# Learned estimates of DFT results for real and hypothetical materials

With ML-r²SCAN, we obtain for amorphous SiYOxNy (Si:Y = 69:31, O:N = 63:37) (remark: a learned potential made the glass) an energy of formation of -2.4 eV per atom.

With ML-r²SCAN, we obtain for amorphous S88Y12 oxynitride with 36% N (remark: a learned potential made the glass) an energy of formation of -1.6 eV per atom.

Calculations on amorphous Si0.9Mg0.1O1.9 with ML-r²SCAN (remark: a learned potential made the glass) yield an energy of formation of -2.9 eV per atom.

Calculations on amorphous Si57Ta43 oxynitride with 38% N with ML-r²SCAN (remark: a learned potential made the glass) yield an energy of formation of -2.1 eV per atom.

With ML-r2SCAN+D3, we obtain for amorphous Ga0.28Ge0.15Sb0.18S0.39 (remark: a learned potential made the glass) an energy of formation of -0.3 eV per atom.

Calculations on amorphous As0.14Te0.58S0.28 with ML-r2SCAN+D3 (remark: a learned potential made the glass) yield an energy of formation of 0.1 eV per atom.

Calculations on amorphous As–S (20 at.% As and 80 at.% S) with ML-r2SCAN+D3 (remark: a learned potential made the glass) yield an energy of formation of 0.0 eV per atom.

With ML-r²SCAN, we obtain for amorphous Y44Si36Sr20 oxide (remark: a learned potential made the glass) an energy of formation of -3.4 eV per atom.